formula  symmetry  theory  filled surface-state position with respect to the VB maximum [eV]
SiSn7O16(010) slab  Immm  ML-r²SCAN  0.41
Sr7Ca7Cr8Pb2F56(010) slab  P2/c  ML-r2SCAN+U  0.46